Estimated by a model fitted to DFT

P213 RhSi(100) on P2/c ZnWO4(010)
functional: estimated r2SCAN+rVV10
remark: this method failed a lab check: work of separation
work of separation: 1 J/m²

Fm-3m ErSb(100) on Fm-3m Ir(111)
functional: estimated r2SCAN+rVV10
work of separation: 2.9 J/m²

tetragonal TaO2(110)/tetragonal Ti5Te4(110) interface
functional: estimated r2SCAN+rVV10
work of separation: 1.3 J/m²

scheelite-type CaZnF4(112)/rhombohedral SbI3(0001) interface
functional: estimated r2SCAN+rVV10
work of separation: 0.3 J/m²

monoclinic Nb2Se(001)/monoclinic HgCdO2(11-1) interface
functional: estimated r2SCAN+rVV10
remark: this method failed a lab check: work of separation
work of separation: 1.2 J/m²

α-Th(111)/cubic PbSe(100) interface
functional: estimated r2SCAN+rVV10
remark: this method failed a lab check: work of separation
work of separation: 1.9 J/m²

P21/c Pd7Se2(001) on P4/nmm CaHCl(001)
functional: estimated r2SCAN+rVV10
remark: this method failed a lab check: work of separation
work of separation: 0.5 J/m²

B2 HoHg(110)/cubic In2O3(110) interface
functional: estimated r2SCAN+rVV10
remark: this method failed a lab check: work of separation
work of separation: 3.3 J/m²

orthorhombic Cu3Sn(021)/hexagonal MgB2(0001) interface
functional: estimated r2SCAN+rVV10
work of separation: 2.9 J/m²

orthorhombic Sr2SnS4(100)/monoclinic InNbO4(010) interface
functional: estimated r2SCAN+rVV10
work of separation: 0.6 J/m²

Ba(110)/zircon-type HfSiO4(100) interface
functional: estimated r2SCAN+rVV10
remark: this method failed a lab check: a work of adhesion's change between two substrates
work of separation: 0.9 J/m²

face-centered cubic Pt(100)/C11b TaNi2(001) interface
functional: estimated r2SCAN+rVV10
work of separation: 5.1 J/m²

cubic HoTl(110)/tetragonal ZnGeP2(100) interface
functional: estimated r2SCAN+rVV10
remark: this method failed a lab check: work of separation
work of separation: 2.1 J/m²

Fd-3m LuRh2(100) on I222 Ag2BaSnSe4(001)
functional: estimated r2SCAN+rVV10
remark: this method failed a lab check: work of separation
work of separation: 2.4 J/m²

cubic Laves phase YRh2(100)/α-W(111) interface
functional: estimated r2SCAN+rVV10
work of separation: 4.6 J/m²

cubic FeRh(100)/orthorhombic LiC(112) interface
functional: estimated r2SCAN+rVV10
remark: this method failed a lab check: work of separation
work of separation: 2 J/m²